Estimates from a network trained on simulations (not first-principles results):

When a (10-10)-oriented surface of molybdenum antimonide (MoSb) (P6₃mc, no. 186) is calculated with an ML model of the study of adsorption in HSE06+D4 (starting from r2SCAN's structures), the adsorption energy of OH by HSE06+D4 is -0.84 eV. When the (150) surface of La3Ga3Si2 (Cmcm) is calculated with ML-r2SCAN, the adsorption energy of CO by r2SCAN is -1.29 eV. We ran ML-RPBE on a (0 0 1)-oriented surface of Zr-Al-Sn compound Zr₂AlSn (Amm2, no. 38) and found that its adsorption energy of Cl by RPBE is -1.99 eV. We ran an ML model of the study of adsorption in HSE06+D4 (starting from r2SCAN's structures) on the (22-1) surface of PdHf7O16 (C2/c) and found that its adsorption energy of H by HSE06+D4 is -2.12 eV. When a (0 4 1)-oriented surface of La-Ca-Cu compound La₂Ca₄Cu₃ (Cmce, no. 64) is calculated with an ML model of the study of adsorption in HSE06+D4 (starting from r2SCAN's structures), the adsorption energy of CO by HSE06+D4 is -2.39 eV. We ran an ML model of the study of adsorption in HSE06 (starting from r2SCAN's structures) on a (0 0 1)-oriented surface of Rh-Mg-In compound RhMgIn₆ (Cmmm, no. 65) and found that its adsorption energy of OH by HSE06 is -0.43 eV. We ran ML-RPBE on a (0 1 0)-oriented surface of scandium sulfide (Sc₂S₃) (Fddd, no. 70) and found that its adsorption energy of N by RPBE is 1.61 eV. When a (1 1 2)-oriented surface of lanthanum ruthenium platinum silicide (LaRuPtSi₂) (P4/nmm, no. 129) is calculated with ML-RPBE, the adsorption energy of N by RPBE is -0.58 eV. When Hf₂₁Zr₄Si₇N₁₅ (10-10) (P6₃/mmc, no. 194) is calculated with ML-RPBE, the adsorption energy of N by RPBE is -1.65 eV. When the (103) surface of Y4GeN3 (P21/m) is calculated with ML-RPBE, the adsorption energy of N by RPBE is -0.84 eV. When a (0 0 1)-oriented surface of Ni-Ga-In compound Ni₃Ga₃In (P2₁2₁2₁, no. 19) is calculated with ML-RPBE, the adsorption energy of H by RPBE is -0.13 eV. We ran ML-r2SCAN on a (10-12)-oriented surface of cobalt silicide (Co₃Si) (P6₃/mmc, no. 194) and found that its adsorption energy of H by r2SCAN is -0.68 eV. When the (010) surface of Mg5TaN4 (P2/c) is calculated with ML-RPBE, the adsorption energy of O by RPBE is -2.05 eV. When a (1 0 0)-oriented surface of copper zirconium oxide (CuZr₃O) (Pm-3m, no. 221) is calculated with ML-r2SCAN, the adsorption energy of H by r2SCAN is -0.92 eV. When the (20-1) surface of ZrNb5C4 (C2/m) is calculated with ML-RPBE, the adsorption energy of CO by RPBE is -3.06 eV. We ran an ML model of the study of adsorption in HSE06+D4 (starting from r2SCAN's structures) on a (1 0 0)-oriented surface of sodium zinc fluoride (Na₂ZnF₄) (P2₁/c, no. 14) and found that its adsorption energy of H2O by HSE06+D4 is -0.89 eV. We ran an ML model of the study of adsorption in HSE06+D4 (starting from r2SCAN+rVV10's structures) on a (1 1 2)-oriented surface of neodymium platinum silver silicide (NdPt₂AgSi) (P4/nmm, no. 129) and found that its adsorption energy of S by HSE06+D4 is -1.91 eV. We ran an ML model of the study of adsorption in HSE06+D4 (starting from r2SCAN's structures) on the (001) surface of Pt3TlRh (P4mm) and found that its adsorption energy of OH by HSE06+D4 is 0.78 eV. We ran ML-RPBE on a (1 1 1)-oriented surface of titanium calcium selenide (Ti₄Ca₂Se) (Fd-3m, no. 227) and found that its adsorption energy of CO by RPBE is -2.74 eV. We ran an ML model of the study of adsorption in HSE06+D4 (starting from r2SCAN's structures) on a (0001)-oriented surface of Sc-Pt compound Sc₅Pt₃ (P6₃/mcm, no. 193) and found that its adsorption energy of CO by HSE06+D4 is -2.53 eV. We ran ML-RPBE on the (010) surface of Zr2CdTa (Cmmm) and found that its adsorption energy of HCOO by RPBE is -2.81 eV. When Ba₄Mg₂Zr₆Ti₃O₂₄ (1 0 0) (P2₁3, no. 198) is calculated with an ML model of the study of adsorption in HSE06 (starting from r2SCAN's structures), the adsorption energy of H by HSE06 is 0.01 eV. We ran ML-RPBE on La₂Mg₃In₈Cu₂O₂₀ (1 0 0) (Imm2, no. 44) and found that its adsorption energy of C by RPBE is 3.61 eV. When Ca₅CuCo₃Si₃O₁₂ (0 1 0) (Pc, no. 7) is calculated with an ML model of the study of adsorption in HSE06 (starting from r2SCAN's structures), the adsorption energy of S by HSE06 is -0.99 eV. When the (10-14) surface of MgAl2Se2S2 (R-3m) is calculated with an ML model of the study of adsorption in HSE06 (starting from r2SCAN's structures), the adsorption energy of O by HSE06 is 1.31 eV. When a (1 1 4)-oriented surface of Mn-Ni-Ga compound Mn₃Ni₄Ga (I4/mmm, no. 139) is calculated with an ML model of the study of adsorption in HSE06 (starting from r2SCAN's structures), the adsorption energy of O by HSE06 is -0.57 eV. We ran an ML model of the study of adsorption in HSE06 (starting from r2SCAN's structures) on a (1 1 1)-oriented surface of yttrium praseodymium oxide (YPr₃O₆) (Ia-3, no. 206) and found that its adsorption energy of CH3 by HSE06 is 1.28 eV. When a (0 0 1)-oriented surface of Lu-Al-Hf compound Lu₃AlHf₄ (P4/mmm, no. 123) is calculated with an ML model of the study of adsorption in HSE06+D4 (starting from r2SCAN's structures), the adsorption energy of O by HSE06+D4 is -3.52 eV. When a (2 0 -1)-oriented surface of Co-Zn-Ga compound Co₄ZnGa₃ (Pm, no. 6) is calculated with an ML model of the study of adsorption in HSE06+D4 (starting from r2SCAN+rVV10's structures), the adsorption energy of O by HSE06+D4 is 0.01 eV. We ran an ML model of the study of adsorption in HSE06 (starting from r2SCAN's structures) on a (0 0 1)-oriented surface of U-Fe-Al compound UFe₈Al₄ (I4/mmm, no. 139) and found that its adsorption energy of H by HSE06 is -0.67 eV. We ran an ML model of the study of adsorption in HSE06 (starting from r2SCAN's structures) on a (1 0 0)-oriented surface of zinc indium telluride (Zn₂In₂Te₅) (C2, no. 5) and found that its adsorption energy of O by HSE06 is 1.93 eV. When a (1 0 0)-oriented surface of Mo-Pd compound MoPd (Pmma, no. 51) is calculated with ML-RPBE, the adsorption energy of CO by RPBE is -1.54 eV.